These calculated values have been blurred a little, so none is exact.

Checked the approximate HSE06 + SOC electron barrier from the first layer into the second for In0.5Ga0.5Sb/In0.375Al0.625Sb on In0.5Ga0.5Sb(001) and got 0.81 eV.
In approximate HSE06 + SOC, the electron barrier from the first layer into the second associated with the interface of Al0.4375Ga0.5625As0.5P0.5 with InxGa1−xP (x = 0.3125) grown on GaAs(001) is 0.0 eV.
When the interface of MgSe1−xTex (x = 0.3125) with MgS1−xTex (x = 0.625) grown on MgSe0.6875Te0.3125(001) is treated with approximate HSE06 + SOC, the electron barrier from the first layer into the second is about 0.44 eV.
According to approximate HSE06 + SOC, the electron barrier from the first layer into the second for the interface of ZnS1−xSex (x = 0.875) with ZnxCd1−xS (x = 0.4375) grown on ZnSe(110) equals -0.2 eV.
For the electron barrier from the first layer into the second for the interface of GaAs with In0.625Al0.1875Ga0.1875P grown on Al0.75Ga0.25As(001), the approximate HSE06 + SOC value is about 0.2 eV.
Evaluating the electron barrier from the first layer into the second for MgS/Al0.1875Ga0.8125As on GaAs(110) (remark: this method failed a lab check: barrier for electrons) with approximate HSE06 + SOC gives about -0.4 eV.
Applied to the interface of In0.25Al0.0625Ga0.6875N with GaN grown on GaN(10−10), approximate HSE06 + SOC gives the electron barrier from the first layer into the second as about 0.70 eV.
The electron barrier from the first layer into the second obtained with approximate HSE06 + SOC for the interface of AlxGa1−xAs (x = 0.6875) with GaAs grown on GaAs(110) is -0.54 eV.
With exchange and correlation described by approximate HSE06 + SOC, the electron barrier from the first layer into the second for the interface of Si1−xGex (x = 0.375) with Si1−xGex (x = 0.65625) grown on Ge(001) is 0.10 eV.
For the electron barrier from the first layer into the second for the interface of AlAs1−xPx (x = 0.875) with AlxGa1−xP (x = 0.25) grown on Al0.25Ga0.75P(001), the approximate HSE06 + SOC value is 0.7 eV.
The approximate dielectric-dependent hybrid + SOC result for the electron barrier from the first layer into the second of the interface of β-AlxIn1−xGaO3 (x = 0.75) with β-AlxIn1−xGaO3 (x = 0.5) grown on β-Al0.75In0.25GaO3(001) is -0.6 eV.
